Machine-learning estimates, not calculations

[ML-predicted r2SCAN+rVV10] cubic Si(110) on tetragonal AlGaAs2(100) [zincblende (110)]: work of separation = 2.46 J/m²
[ML-predicted r2SCAN+rVV10] tetragonal Mo2B(001) on perovskite LaLuO3(100) (remark: this method failed a lab check: work of separation): work of separation = 2.03 J/m²
[ML-predicted r2SCAN+rVV10] cubic ZnGa2O4(100) on tetragonal Ba2PbO4(001): work of separation = 1.59 J/m²
[ML-predicted r2SCAN+rVV10] cubic Cu3NbSe4(100) on cubic MgSe(100): work of separation = 0.82 J/m²
[ML-predicted r2SCAN+rVV10] orthorhombic RuB2(100) on cubic Co2MnSi(211): work of separation = 4.09 J/m²
[ML-predicted r2SCAN+rVV10] rhombohedral SmSI(0001) on rhombohedral Ge4As2Te7(0001): work of separation = 0.19 J/m²
[ML-predicted r2SCAN+rVV10] cubic Laves phase ScNi2(100) on cubic NbN(100): work of separation = 2.55 J/m²
[ML-predicted r2SCAN+rVV10] FeB-type ZrGe(001) on CsCl-type PrHg(110): work of separation = 1.86 J/m²
[ML-predicted r2SCAN+rVV10] cubic TiC(100) on tetragonal Ti4O5(001): work of separation = 2.31 J/m²
[ML-predicted r2SCAN+rVV10] tetragonal CrO2(100) on cubic YSe(100): work of separation = 2.77 J/m²
[ML-predicted r2SCAN+rVV10] cubic ScPd3(110) on tetragonal TiSb2(112): work of separation = 2.85 J/m²
[ML-predicted r2SCAN+rVV10] rhombohedral Sb(0001) on rhombohedral TlSbTe2(0001) (remark: this method failed a lab check: work of separation): work of separation = 0.38 J/m²
[ML-predicted r2SCAN+rVV10] TaN(11-20) (P-62m) on monoclinic SrBi2O4(100) (remark: this method failed a lab check: work of separation): work of separation = 0.48 J/m²
[ML-predicted r2SCAN+rVV10] B1 KI(100) on trigonal Ge2As2Te5(0001): work of separation = 0.24 J/m²
[ML-predicted r2SCAN+rVV10] R-3m Pt2Te3(0001) on F-43m GaP(111)A (remark: this method failed a lab check: work of separation): work of separation = 0.5 J/m²
[ML-predicted r2SCAN+rVV10] Fd-3m C(110) on Pbca HfO2(010): work of separation = 2.47 J/m²
[ML-predicted r2SCAN+rVV10] orthorhombic YGe3(010) on hexagonal La(0001): work of separation = 2.97 J/m²
[ML-predicted r2SCAN+rVV10] hexagonal NbSi2(0001) on cubic TlBr(110) (remark: this method failed a lab check: work of separation): work of separation = 0.95 J/m²
[ML-predicted r2SCAN+rVV10] orthorhombic antiperovskite Ca3AsN(110) on rhombohedral CrGeTe3(0001): work of separation = 0.52 J/m²
[ML-predicted r2SCAN+rVV10] cubic NbC(100) on tetragonal AgGaS2(110) (remark: this method failed a lab check: work of separation): work of separation = 0.87 J/m²
[ML-predicted r2SCAN+rVV10] tetragonal FePt(100) on rhombohedral LiTaO3(11-20) (remark: this method failed a lab check: work of separation): work of separation = 1.75 J/m²
[ML-predicted r2SCAN+rVV10] δ-Ni2Si(101) on cubic MgAu(110): work of separation = 2.5 J/m²
[ML-predicted r2SCAN+rVV10] cubic TmAu(111) on cubic VH2(111): work of separation = 2.04 J/m²
[ML-predicted r2SCAN+rVV10] hexagonal Pt2B(0001) on fcc Pb(100): work of separation = 2.46 J/m²
[ML-predicted r2SCAN+rVV10] orthorhombic W2C(101) on zircon-type TbAsO4(100) (remark: this method failed a lab check: work of separation): work of separation = 1.78 J/m²
[ML-predicted r2SCAN+rVV10] perovskite NdScO3(100) on rhombohedral RbLaO2(10-14): work of separation = 0.95 J/m²
[ML-predicted r2SCAN+rVV10] pyrochlore Bi2Ru2O7(111) on rhombohedral Bi2Te3(0001) (remark: this method failed a lab check: work of separation): work of separation = 0.53 J/m²
[ML-predicted r2SCAN+rVV10] P6/mmm LaGa2(0001) on P63/mmc Hf(0001): work of separation = 3.54 J/m²
[ML-predicted r2SCAN+rVV10] hexagonal Ti(10-10) on cubic ZrN(100): work of separation = 3.3 J/m²
[ML-predicted r2SCAN+rVV10] orthorhombic YGe3(001) on hexagonal K3Bi(0001) (remark: this method failed a lab check: work of separation): work of separation = 0.8 J/m²
[ML-predicted r2SCAN+rVV10] tetragonal HgCdTe2(112) [zincblende (110)] on zircon-type HfSiO4(101): work of separation = 0.51 J/m²
[ML-predicted r2SCAN+rVV10] cubic NdSe(100) on monoclinic Ga4GeO8(001) (remark: this method failed a lab check: work of separation): work of separation = 1.93 J/m²